Machine-learning estimates, not calculations

surrogate r²SCAN+rVV10 gives bcc W(111) deposited on tetragonal Ba₄As₂O(101) (remark: this method failed a lab check: work of separation) a work of separation of 1.39 J/m².
surrogate r²SCAN+rVV10 predicts that β-W(111) deposited on rhombohedral KYS₂(0001) (remark: this method failed a lab check: work of separation) has a work of separation of 0.38 J/m².